Estimates for ideal, clean interfaces

When orthorhombic CaSO₄ (001) on top of cubic HfO₂ (111) is calculated with ML-predicted r2SCAN+rVV10, the ideal work of separation (W_sep) is 0.79 J/m2.

We ran ML-predicted r2SCAN+rVV10 on P-31m Ta2N(11-2-1) on Pnma Ni2Ge(101) and found that its ideal work of separation (W_sep) is 3.94 J/m2.

When cubic Fe (110) on top of tetragonal Ti₃Ge (110) is calculated with ML-predicted r2SCAN+rVV10, the ideal work of separation (W_sep) is 4.07 J/m2.

When cubic BaMoO₃ (100) on top of orthorhombic SrHfO₃ (001) is calculated with ML-predicted r2SCAN+rVV10 (remark: this method failed a lab check: work of separation), the ideal work of separation (W_sep) is 1.57 J/m2.

When P4mm PbTiO3(100) on Pbcn CaB2O4(001) is calculated with ML-predicted r2SCAN+rVV10, the ideal work of separation (W_sep) is 1.22 J/m2.

We ran ML-predicted r2SCAN+rVV10 on P63/mmc Be(10-10) on Fm-3m Xe(111) (remark: this method failed a lab check: work of separation) and found that its ideal work of separation (W_sep) is 0.2 J/m2.

When monoclinic Nb₂Se₃ (101̄) on top of L12 CuAu₃ (110) is calculated with ML-predicted r2SCAN+rVV10, the ideal work of separation (W_sep) is 1.11 J/m2.

We ran ML-predicted r2SCAN+rVV10 on tetragonal InGaP₂ (100) [zincblende (110)] on top of cubic Ba₂MgWO₆ (110) and found that its ideal work of separation (W_sep) is 0.75 J/m2.

When cubic Mo₃Si (100) on top of tetragonal Cu₂CdSnS₄ (001) is calculated with ML-predicted r2SCAN+rVV10 (remark: this method failed a lab check: work of separation), the ideal work of separation (W_sep) is 2.33 J/m2.

When orthorhombic PbBr₂ (001) on top of cubic K₂Pt (111) is calculated with ML-predicted r2SCAN+rVV10, the ideal work of separation (W_sep) is 0.58 J/m2.

When fcc Ag (111) on top of pyrochlore Ca₂Nb₂O₇ (110) is calculated with ML-predicted r2SCAN+rVV10 (remark: this method failed a lab check: work of separation), the ideal work of separation (W_sep) is 0.49 J/m2.

We ran ML-predicted r2SCAN+rVV10 on rutile IrO₂ (100) on top of cubic LaPt₂ (110) and found that its ideal work of separation (W_sep) is 3.85 J/m2.

We ran ML-predicted r2SCAN+rVV10 on cubic HoTl (110) on top of cubic PbSe (100) (remark: this method failed a lab check: work of separation) and found that its ideal work of separation (W_sep) is 1.19 J/m2.

When cubic Fe (110) on top of β-W (111) is calculated with ML-predicted r2SCAN+rVV10, the ideal work of separation (W_sep) is 5.2 J/m2.

We ran ML-predicted r2SCAN+rVV10 on hexagonal Sr (101̄0) on top of hexagonal Dy (101̄0) and found that its ideal work of separation (W_sep) is 1.17 J/m2.

When α-Pt₂Si (101) on top of cubic CaSe (100) is calculated with ML-predicted r2SCAN+rVV10 (remark: this method failed a lab check: work of separation), the ideal work of separation (W_sep) is 0.96 J/m2.